Estimates from a network trained on simulations for possibly hypothetical materials (not simulated directly).

ML-DFT-r2SCAN run on TiMn₂As₄ [C2/m] finished: spin polarisation of current = 26 %
ML-DFT-r2SCAN run on Ca₂UZrPo₄ [F4̄3m] finished: spin polarisation of current = 62 %
ML-r2SCAN+U run on ZnMnO₄ [I4₁/amd] finished: spin polarisation of current = 100 %
ML-DFT-r2SCAN run on Cr3CuSb4 [Pm] finished: spin polarisation of current = 15 %
ML-DFT-r2SCAN run on Ir₂FeTe [Fm3̄m] finished: spin polarisation of current = 32 %
ML-DFT-r2SCAN run on Sc2AlB6Ru9 [Cmmm] finished: spin polarisation of current = 5 %
ML-r2SCAN+rVV10 run on RuMo₂Co₄ [P1] finished: spin polarisation of current = 1 %
ML-DFT-r2SCAN run on U₂Pd₂Sn [P4/mbm] finished: spin polarisation of current = -42 %
ML-DFT-r2SCAN run on Pd₉Cu₂Ta [P4/mmm] finished: spin polarisation of current = 1 %
ML-DFT-r2SCAN run on ZnNiPt [I4mm] finished: spin polarisation of current = 45 %
ML-DFT-r2SCAN run on SrRhCu2 [R3m] finished: spin polarisation of current = 12 %
ML-DFT-r2SCAN run on Mn2NiSi9 [P4/mmm] finished: spin polarisation of current = -7 %
ML-r2SCAN+rVV10 run on Co₅Ni₂Se₁₃ [C2/m] finished: spin polarisation of current = 19 %
ML-DFT-r2SCAN run on HfRuRhGe [P3̄m1] finished: spin polarisation of current = 39 %
ML-DFT-r2SCAN run on SnRh5Ir2 [I4/mmm] finished: spin polarisation of current = 4 %
ML-DFT-r2SCAN run on La₃V₂IrPdRh₇ [I4/mmm] finished: spin polarisation of current = -3 %
ML-DFT-r2SCAN run on Al₅Cu₂Si₁₅Ag₆ [C2/c] finished: spin polarisation of current = 7 %
ML-DFT-r2SCAN run on Sr₂La₁₁In₈Cu [I4/mmm] finished: spin polarisation of current = -1 %
ML-r2SCAN+rVV10 run on La₂Y₃Fe₃Cu₂B₅ [R3̄] finished: spin polarisation of current = 15 %
ML-DFT-r2SCAN run on Ni6Ir2Zn [C2/m] finished: spin polarisation of current = 38 %
ML-DFT-r2SCAN run on WMoAl₂ [P4mm] finished: spin polarisation of current = 6 %
ML-DFT-r2SCAN run on NiPdPtSn [P4₂/nmc] finished: spin polarisation of current = 29 %
ML-DFT-r2SCAN run on VCuPd₁₄ [P4/mmm] finished: spin polarisation of current = -4 %
ML-DFT-r2SCAN run on LiCuAl [Pcca] finished: spin polarisation of current = 19 %